# Learned estimates of DFT results for known or invented materials (not first-principles results)

With ML-DFT (r2SCAN), we obtain for YInSn2 [P4/nmm] a bulk modulus of 60 GPa.

With ML-r2SCAN+rVV10, we obtain for a (0001)-oriented surface of Ti2TaO3 [P-6] a vacuum work function of 4.59 eV.

With ML-r2SCAN+rVV10, we obtain for a (310)-oriented surface of LaYScAlO6 [P42/n] a VBM depth below vacuum of 6.15 eV.

Calculations on a (0001)-oriented surface of V2Fe7 [R-3m] with ML-RPBE yield a Cl adsorption energy (RPBE) of -1.66 eV.

Calculations on the (210) surface of CoP [Pnma] with ML-DFT (r2SCAN) yield a vacuum work function of 5.16 eV.

Calculations on CsICl2 (10-11) with a RuAl (100) overlayer with ML-r2SCAN+rVV10 with HSE06 band edges (remark: this method failed a lab check) yield an electron injection barrier of 1.61 eV.

With ML-r2SCAN+rVV10, we obtain for a CoAl (110) coating on Mo-terminated SrMoO3 (001) (cubic perovskite type) (remark: this method failed a lab check) a work of interfacial separation per unit area of 2.23 J/m^2.

Calculations on C3H10N2TeCu [C2/m] with ML-r2SCAN+rVV10 yield a mh* of 4.0 m_e.